Crystal & Space group & System & Method & E$_{surf}$ [J m⁻²] \\
\hline
BaZrZnPb$_3$O$_7$ & Pnnm & (110)-oriented surface & ML-r²SCAN & 0.49 \\
Zr$_3$NbC$_2$N$_2$ & R$\bar{3}$m & (01$\bar{1}$8)-oriented surface & ML-r²SCAN & 1.62 \\